Approximate values from a learned model for possibly hypothetical materials:

[ML-r²SCAN+rVV10 with HSE06 band edges] monolayer BiOI on a NbSe2 electrode (remark: this method failed a lab check): electron barrier = 0.89 eV
[ML-r²SCAN+rVV10] AlN (10-10) with a MoSi2 (001) overlayer (remark: this method failed a lab check): work of separation = 2.37 J/m²
[ML-HSEsol] AlZnCd2Si2As5Te [P1] (remark: without LO-TO splitting): highest zone-center phonon frequency = 420 cm⁻¹
[ML-r²SCAN] YB3O6 [Ibam]: electronic permittivity = 3.05